Estimates from a network trained on simulations for real and hypothetical materials (not first-principles results).

Q: What does ML-HSE06 + SOC give for the In0.6875Al0.3125As/Al0.6875Ga0.3125As0.4375Sb0.5625 heterojunction, pseudomorphic on InAs0.25P0.75(001) (remark: this method failed a lab check)?
A: The barrier height for electrons going from the first layer to the second layer is 0.81 eV.

Task: estimate the ML-HSE06 + SOC result for the In0.5Al0.125Ga0.375P/In0.75Ga0.25P heterojunction, pseudomorphic on GaAs(110) (remark: this method failed a lab check).
Answer: barrier height for electrons going from the first layer to the second layer -0.26 eV

Q: What does ML-HSE06 + SOC give for the AlP0.75Sb0.25/Al0.3125Ga0.6875As0.8125P0.1875 heterojunction, pseudomorphic on GaP(001) (remark: this method failed a lab check)?
A: The barrier height for electrons going from the first layer to the second layer is 0.55 eV.

Q: What does ML-HSE06 + SOC give for the In0.4375Ga0.5625As/Zn0.3125Mg0.6875S0.875Te0.125 heterojunction, pseudomorphic on GaAs(001) (remark: this method failed a lab check)?
A: The barrier height for electrons going from the first layer to the second layer is 0.77 eV.

Q: What does ML-HSE06 + SOC give for the Al0.125Ga0.875As0.5625Sb0.4375/GaSb heterojunction, pseudomorphic on ZnTe(110) (remark: this method failed a lab check)?
A: The barrier height for electrons going from the first layer to the second layer is 0.58 eV.

Q: What does ML-HSE06 + SOC give for GaAs0.125P0.625Sb0.25/Al0.6875Ga0.3125As0.6875P0.3125 on GaAs(001) (remark: this method failed a lab check)?
A: The barrier height for electrons going from the first layer to the second layer is -0.21 eV.

Q: What does ML-HSE06 + SOC give for the In0.25Ga0.75As0.1875Sb0.8125/Al0.1875In0.8125As heterojunction, pseudomorphic on GaSb(001) (remark: this method failed a lab check)?
A: The barrier height for electrons going from the first layer to the second layer is -0.35 eV.

Task: estimate the ML-HSE06 + SOC result for the In0.875Ga0.125As/Ge heterojunction, pseudomorphic on Al0.125Ga0.875As0.75Sb0.25(001) (remark: this method failed a lab check).
Answer: barrier height for electrons going from the first layer to the second layer 0.39 eV